Values estimated by a neural network for known or invented materials (not simulated directly)

Calculations on R3m MoS2(0001) on Pnma Sb2S3(100) with ML-r2SCAN+rVV10 with HSE06 band edges yield a valence band offset E_v(MoS₂) − E_v(Sb₂S₃) of 0.06 eV. With ML-r2SCAN+rVV10 with HSE06 band edges, we obtain for cubic ScNiSb (100)/cubic Xe (100) a valence band offset E_v(ScNiSb) − E_v(Xe) of 5.37 eV. With ML-r2SCAN+rVV10 with HSE06 band edges, we obtain for tetragonal SnO (001)/hexagonal MoSe₂ (0001) a valence band offset E_v(SnO) − E_v(MoSe₂) of 0.80 eV. With ML-r2SCAN+rVV10 with HSE06 band edges, we obtain for Fm-3m MgSe(100) on F-43m InSb(110) a valence band offset E_v(MgSe) − E_v(InSb) of -1.14 eV. Calculations on P63/mmc MnTe(10-12) on P-3m1 ZrSe2(0001) with ML-r2SCAN+rVV10 with HSE06 band edges yield a valence band offset E_v(MnTe) − E_v(ZrSe₂) of 0.57 eV. Calculations on Fm-3m HfO2(111) on R-3m KLaO2(10-14) with ML-r2SCAN+rVV10 with HSE06 band edges yield a valence band offset E_v(HfO₂) − E_v(KLaO₂) of -1.05 eV. Calculations on orthorhombic MoO₃ (100)/rhombohedral KErS₂ (101̄4) with ML-r2SCAN+rVV10 with HSE06 band edges (remark: 4f levels left out) yield a valence band offset E_v(MoO₃) − E_v(KErS₂) of -2.60 eV. With ML-r2SCAN+rVV10 with HSE06 band edges, we obtain for P63mc CdS(11-20) on P3221 GeP2(01-11) a valence band offset E_v(CdS) − E_v(GeP₂) of -0.85 eV. Calculations on P6322 CaTa4O11(10-12) on F-43m AlSb(110) with ML-r2SCAN+rVV10 with HSE06 band edges yield a valence band offset E_v(CaTa₄O₁₁) − E_v(AlSb) of -3.72 eV. Calculations on tetragonal PbTiO₃ (100)/double perovskite Ca₃WO₆ (101̄) with ML-r2SCAN+rVV10 with HSE06 band edges yield a valence band offset E_v(PbTiO₃) − E_v(Ca₃WO₆) of 1.15 eV. With ML-r2SCAN+rVV10 with HSE06 band edges, we obtain for rhombohedral Bi₂Te₃ (0001)/zircon-type HfSiO₄ (101) a valence band offset E_v(Bi₂Te₃) − E_v(HfSiO₄) of 1.62 eV. With ML-r2SCAN+rVV10 with HSE06 band edges, we obtain for hexagonal AlN (101̄0)/trigonal MgCl₂ (0001) a valence band offset E_v(AlN) − E_v(MgCl₂) of 2.43 eV. With ML-r2SCAN+rVV10 with HSE06 band edges, we obtain for cubic GaP (110)/trigonal SrMg₂N₂ (101̄1) a valence band offset E_v(GaP) − E_v(SrMg₂N₂) of -0.32 eV. With ML-r2SCAN+rVV10 with HSE06 band edges, we obtain for tetragonal NbO₂ (101)/orthorhombic BaTiO₃ (100) a valence band offset E_v(NbO₂) − E_v(BaTiO₃) of 2.38 eV. Calculations on trigonal CaCd₂As₂ (0001)/hexagonal Li₃P (0001) with ML-r2SCAN+rVV10 with HSE06 band edges yield a valence band offset E_v(CaCd₂As₂) − E_v(Li₃P) of 0.64 eV. With ML-r2SCAN+rVV10 with HSE06 band edges, we obtain for rhombohedral GeSb₂Te₄ (0001)/β-PbF₂ (111) a valence band offset E_v(GeSb₂Te₄) − E_v(PbF₂) of 2.86 eV. With ML-r2SCAN+rVV10 with HSE06 band edges, we obtain for tetragonal BaCu₂O₂ (100)/trigonal Sm₂O₂Se (011̄1), coincidence cell 2 (remark: 4f levels left out) a valence band offset E_v(BaCu₂O₂) − E_v(Sm₂O₂Se) of -0.08 eV. Calculations on cubic GeTe (100)/rhombohedral LaCuO₂ (011̄2) with ML-r2SCAN+rVV10 with HSE06 band edges yield a valence band offset E_v(GeTe) − E_v(LaCuO₂) of 2.12 eV. Calculations on orthorhombic Ag₃AsS₄ (010)/zinc-blende ZnTe (100) with ML-r2SCAN+rVV10 with HSE06 band edges yield a valence band offset E_v(Ag₃AsS₄) − E_v(ZnTe) of -0.84 eV. With ML-r2SCAN+rVV10 with HSE06 band edges, we obtain for P42/mnm MgF2(110) on F-43m AlP(110) a valence band offset E_v(MgF₂) − E_v(AlP) of -5.83 eV. With ML-r2SCAN+rVV10 with HSE06 band edges, we obtain for tetragonal ZnF₂ (100)/perovskite CaSnO₃ (100), coincidence cell 2 a valence band offset E_v(ZnF₂) − E_v(CaSnO₃) of -1.30 eV. With ML-r2SCAN+rVV10 with HSE06 band edges, we obtain for Pmc21 AlGaN2(100) [wurtzite (11-20)] on I41/a CaMoO4(001) a valence band offset E_v(AlGaN₂) − E_v(CaMoO₄) of 1.82 eV. Calculations on orthorhombic Li₂PdO₂ (001)/fluorite CaF₂ (111) with ML-r2SCAN+rVV10 with HSE06 band edges yield a valence band offset E_v(Li₂PdO₂) − E_v(CaF₂) of 4.55 eV. Calculations on cubic CsF (100)/rhombohedral Bi₂Te₂S (0001) with ML-r2SCAN+rVV10 with HSE06 band edges yield a valence band offset E_v(CsF) − E_v(Bi₂Te₂S) of -1.88 eV. Calculations on rhombohedral La₄Ti₃O₁₂ (101̄4)/monoclinic Ga₂O₃ (100) with ML-r2SCAN+rVV10 with HSE06 band edges yield a valence band offset E_v(La₄Ti₃O₁₂) − E_v(Ga₂O₃) of 0.55 eV. With ML-r2SCAN+rVV10 with HSE06 band edges, we obtain for hexagonal GaS (0001)/tetragonal CdZnTe₂ (112) [zincblende (110)] a valence band offset E_v(GaS) − E_v(CdZnTe₂) of -0.79 eV. Calculations on monoclinic HfSe₃ (001)/monoclinic La₂Si₂O₇ (011) with ML-r2SCAN+rVV10 with HSE06 band edges yield a valence band offset E_v(HfSe₃) − E_v(La₂Si₂O₇) of 0.25 eV. Calculations on Fm-3m LiF(100) on Imma NiB7(010) with ML-r2SCAN+rVV10 with HSE06 band edges yield a valence band offset E_v(LiF) − E_v(NiB₇) of -5.06 eV. With ML-r2SCAN+rVV10 with HSE06 band edges, we obtain for P63mc CdSe(11-20) on I4/mmm BaO2(001) a valence band offset E_v(CdSe) − E_v(BaO₂) of 0.18 eV. Calculations on tetragonal AlInP₂ (100) [zincblende (110)]/SiC (110) (F4̄3m) with ML-r2SCAN+rVV10 with HSE06 band edges yield a valence band offset E_v(AlInP₂) − E_v(SiC) of 0.67 eV. With ML-r2SCAN+rVV10 with HSE06 band edges, we obtain for orthorhombic Sb₂Se₃ (101)/cubic BaS (100) a valence band offset E_v(Sb₂Se₃) − E_v(BaS) of -0.07 eV. With ML-r2SCAN+rVV10 with HSE06 band edges, we obtain for cubic SnTe (111)/cubic Y₂O₃ (110) a valence band offset E_v(SnTe) − E_v(Y₂O₃) of 3.61 eV.